- Pm-3m VIr3(100) on Fd-3m Bi2Ru2O7(100): ML-r²SCAN+rVV10 contact potential 0.64 eV
- tetragonal ZrH2(101)/hexagonal Er(10-10), fit 2: ML-r²SCAN+rVV10 contact potential 0.30 eV
- orthorhombic Cu2SnTe3(121)/trigonal Sb2Te(0001): ML-r²SCAN+rVV10 contact potential 0.24 eV
- hexagonal Ti2AlC(0001)/orthorhombic Ga(111): ML-r²SCAN+rVV10 contact potential 0.50 eV
- hexagonal LaCu2(10-11)/cubic TmMg(110): ML-r²SCAN+rVV10 contact potential -0.67 eV
- orthorhombic TiGe2(001)/rhombohedral PdCoO2(01-15): ML-r²SCAN+rVV10 contact potential -0.84 eV
- cubic SrPd2(100)/orthorhombic CaTi2O4(001): ML-r²SCAN+rVV10 contact potential 0.98 eV
- trigonal V2C(10-10)/cubic HoTe(100): ML-r²SCAN+rVV10 contact potential 0.60 eV
- P63/mmc PtSb(10-10) on C2/m Pt3Ge(10-1): ML-r²SCAN+rVV10 contact potential -0.69 eV
- tetragonal Zr5Te4(110)/cubic Cu3Au(110), fit 4: ML-r²SCAN+rVV10 contact potential -1.01 eV
- Pm-3n Nb3Au(100) on I41/amd Mo2N(001): ML-r²SCAN+rVV10 contact potential 0.38 eV
- R-3m Y2C(0001) on Pm-3m VIr3(111): ML-r²SCAN+rVV10 contact potential -1.54 eV
- Fm-3m Ir(110) on Pnma Ru4Si3(001): ML-r²SCAN+rVV10 contact potential 0.48 eV
- cubic MgCu2(110)/hexagonal NbN(10-10): ML-r²SCAN+rVV10 contact potential -1.46 eV
- Fm-3m ScSb(100) on Fd-3m LaRu2(111): ML-r²SCAN+rVV10 contact potential 1.44 eV
- Fm-3m Pt(111) on P3112 V6C5(0001): ML-r²SCAN+rVV10 contact potential 0.55 eV
- cubic Sr3SnO(100)/ErH2(111) [Fm-3m]: ML-r²SCAN+rVV10 contact potential 0.11 eV
- orthorhombic PdSi(111)/cubic LaCd(110): ML-r²SCAN+rVV10 contact potential 1.48 eV
- hexagonal Hf2S(0001)/cubic TbHg(110): ML-r²SCAN+rVV10 contact potential 0.85 eV
- hexagonal Mg(10-11)/cubic Nb3Sn(100): ML-r²SCAN+rVV10 contact potential -0.04 eV
- hexagonal Ti2AlC(0001)/TiSi2(111) [Fddd]: ML-r²SCAN+rVV10 contact potential 0.25 eV
- cubic FeNi3(110)/hexagonal NbSi2(0001), fit 2: ML-r²SCAN+rVV10 contact potential 0.29 eV
- tetragonal Sr2Nb5O9(001)/cubic Au(111): ML-r²SCAN+rVV10 contact potential -2.89 eV
- hexagonal MoN(10-10)/monoclinic Cu6Sn5(001): ML-r²SCAN+rVV10 contact potential -0.06 eV
- Fm-3m YSb(100) on P4/mmm NbRu(110): ML-r²SCAN+rVV10 contact potential -0.46 eV
- Pm-3m HfIr3(111) on Pm-3m ScRh3(111): ML-r²SCAN+rVV10 contact potential 0.58 eV
- hexagonal Zr(0001)/hexagonal LaCu2(0001): ML-r²SCAN+rVV10 contact potential -0.08 eV
- Fm-3m Ag(100) on Fm-3m TiN(100): ML-r²SCAN+rVV10 contact potential 1.48 eV
- cubic RuAl(100)/cubic Nb(110): ML-r²SCAN+rVV10 contact potential -0.25 eV
- tetragonal TiAl(110)/cubic Co2MnSi(110): ML-r²SCAN+rVV10 contact potential -0.57 eV
- R-3m SrSn2As2(0001) on R-3c Zr3O(10-11): ML-r²SCAN+rVV10 contact potential 0.77 eV
- Fd-3m Bi2Ru2O7(100) on Im-3m W(110), fit 3: ML-r²SCAN+rVV10 contact potential -0.42 eV